tetragonal Ru2BeIn (P4/nmm) by ML-r2SCAN => volume per atom 14 Å³/atom
tetragonal HfZnGa2 (I4/mmm) by ML-r2SCAN => rms electron group velocity at EF 8 ×10⁵ m/s
BiP2O6Cl (P-1) by ML-r2SCAN+rVV10 => energy of cohesion 4.9 eV per atom
monoclinic K4Be3O5 (C2/c) by ML-r2SCAN + spin-orbit coupling => valence-band spin-splitting coefficient α 0.000 eV Å